Surrogate-model predictions.

Crystal	Space group	System	Functional	Remark	Result
interface of β-Al0.25In0.5Ga1.25O3 with β-Al1.5Ga0.5O3, coherently strained to (001)-oriented β-Ga2O3	-	-	an ML model of a dielectric-dependent hybrid with spin–orbit coupling	this method failed a lab check	VBM of β-Al0.25In0.5Ga1.25O3 relative to β-Al1.5Ga0.5O3 0.48 eV
Ba8SrLa3Al6Si2	Cmmm, #65	-	ML-DFT (r2SCAN)	-	modulus of rigidity (G) 16.6 GPa
non-crystalline Sr19.7Si18.5Mg4.7O48.5N8.6	-	-	ML-DFT (r2SCAN)	a learned potential made the glass	estimated bandgap energy with band tails included 3.23 eV
Cs6Rb3Er2InF18	P21/c, #14	-	ML-DFT (r2SCAN)	-	ε∞ (r2SCAN) 2.13
K3TaTe3S	R3m, #160	-	ML-r²SCAN+rVV10	-	modulus of rigidity (G) 6.5 GPa
ZnRhIrSe4	Aem2	(100) surface	ML-DFT (r2SCAN)	-	valence band maximum below the vacuum level 5.09 eV
AgNiVO4	I-4	-	ML-r²SCAN+U	-	estimated bandgap energy 2.15 eV
Ba2Sr6PdPt (320)	Fm-3m, #225	-	ML-DFT (r2SCAN)	-	surface energy σ 0.44 J/m2
interface of β-Sc2O3 with β-Al1.25In0.25Ga0.5O3, coherently strained to (010)-oriented β-Ga2O3	-	-	an ML model of a dielectric-dependent hybrid with spin–orbit coupling	this method failed a lab check	VBM of β-Sc2O3 relative to β-Al1.25In0.25Ga0.5O3 0.26 eV
P-3m1 Ba3MgNb2O9(11-20) on C2/m Zn2V2O7(021)	-	-	ML-r²SCAN+rVV10 with HSE06 band edges	-	VBM of Ba3MgNb2O9 relative to Zn2V2O7 0.29 eV
HfSn3O8	P-43m, #215	T = 300 K	ML-DFT (r2SCAN)	-	phonon thermal conductivity of the isotopically pure crystal 12.2 W/(m K)
α-Al(100) deposited on tetragonal MgF2(101), coincidence cell 2	-	-	ML-r²SCAN+rVV10 with HSE06 band edges	this method failed a lab check	electron barrier height 2.69 eV
Ta2O5(100) covered by Sn(100)	-	-	ML-r²SCAN+rVV10 with HSE06 band edges	-	electron barrier height 0.47 eV
Ca0.5Pb0.5HfO3/PbZrO3 on Sr0.5Ca0.5SnO3(001)	-	-	an ML model of a dielectric-dependent hybrid with spin–orbit coupling	this method failed a lab check	VBM of Ca0.5Pb0.5HfO3 relative to PbZrO3 0.25 eV
non-crystalline N-Co-Hf (17 at.% Co and 10 at.% Hf, balance N)	-	-	ML-DFT (r2SCAN)	a learned potential made the glass	density ρ 6.08 g cm⁻³
PbBi2Se4	Cc, #9	-	ML-r²SCAN+rVV10	-	incompressibility 33.7 GPa